## BaSrCdSb$_{2}$ in No. 36
ML-r²SCAN with spin–orbit coupling results
spin splitting of the valence band: 24.78 meV

## C$_{5}$H$_{5}$F$_{5}$O$_{2}$Pd in No. 2
ML-r²SCAN with spin–orbit coupling results
spin splitting of the valence band: 0.00 meV

## C6H8AgBF4O4 in P-1
ML-r²SCAN with spin–orbit coupling results
spin splitting of the valence band: 0.00 meV

## LaCaB$_{5}$O$_{10}$ in No. 14
ML-r²SCAN with spin–orbit coupling results
spin splitting of the valence band: 0.00 meV